Crystal	Method	Remark	EWF [eV]
largely disordered Hf3Ir/a-SiO2 stack	ML-DFT-r2SCAN	a learned potential made the glass; this method failed a lab check	3.61
crystalline Ir3YN4/a-ZrO2 stack	ML-DFT-r2SCAN	a learned potential made the glass; this method failed a lab check	4.09
crystalline Hf3NbC4/a-HfSiO4 stack, interfacial oxygen 2 nm⁻²	ML-DFT-r2SCAN	a learned potential made the glass; this method failed a lab check	5.42
crystalline Ta3YN4/a-HfO2 stack	ML-DFT-r2SCAN	a learned potential made the glass; this method failed a lab check	3.72